# A fitted model's guesses for materials that may not exist (not simulated directly)

With ML-r²SCAN+U, we obtain for F4NiZn in C2/c, No. 15 (remark: without LO-TO splitting) a top zone-centre optical mode of 519 cm^-1. Calculations on As3ClF2 in P4/nmm, No. 129 with ML-DFT-HSE06 yield a predicted E_gap of 2.2 eV. Calculations on Bi2Se3 monolayer/Ta2Se with ML-r²SCAN+rVV10 yield a work per unit area to rigidly separate the interface of 0.3 J/m2. Calculations on a-Ge59Te22Se19 with ML-r²SCAN+rVV10 (remark: a learned potential made the glass) yield a volumetric mass density of 5.2 g/cc. With ML-DFT-r2SCAN, we obtain for a-(La2O3)0.418(SiO2)0.241(HfO2)0.227(ZrO2)0.113 (remark: a learned potential made the glass) a zero-frequency dielectric constant of 21. With ML-r²SCAN with HSE06 band edges, we obtain for interstitial Li in Hg2CdZnS4 in I-42m (remark: further charges may be stable) a (+/0) level relative to the valence band maximum of 1.4 eV. Calculations on GaPt2Sc2 in Immm, No. 71 with ML-DFT-r2SCAN yield a shear modulus of 45 GPa. Calculations on a film of Zr(0001) on YOF(0001) with ML-r²SCAN+rVV10 with HSE06 band edges yield a Schottky barrier height for electrons of 1.9 eV. Calculations on suanite (dimagnesium diborate) with ML-DFT-r2SCAN yield a static dielectric constant κ of 6.5. Calculations on Mg replacing Ga (MgGa) in chalcopyrite-ordered AsGa2Sb with ML-r²SCAN+rVV10 with HSE06 band edges (remark: further charges may be stable) yield a (0/-) level relative to the valence band maximum of 0.0 eV. With ML-r²SCAN+rVV10, we obtain for GaSe monolayer/Ti3C2Cl2 a work per unit area to rigidly separate the interface of 0.2 J/m2. Calculations on Al4C4LiLu in P-3m1, No. 164 with ML-DFT-HSE06 yield an electronic contribution to the dielectric constant of 8.0. Calculations on amorphous SiO2/HfO2 with an oxide layer of 50% Ba and 50% Gd with ML-DFT-r2SCAN (remark: a learned potential made the glass; this method failed a lab check; the HfO2 is largely crystalline) yield a ΔVt of -0.97 V. Calculations on Mg3P4W in P-1, No. 2 with ML-r²SCAN, quasi-harmonic to first order yield a r2SCAN-calculated average linear thermal expansivity at room temperature of 12 10⁻⁶/K. Calculations on LuLa3O6 in R-3 with ML-DFT-HSE06 (remark: without LO-TO splitting) yield a top zone-centre optical mode of 570 cm^-1. Calculations on Ga3S4 in C2/m with ML-r²SCAN+rVV10 yield an effective mass of electrons of 0.6 mₑ.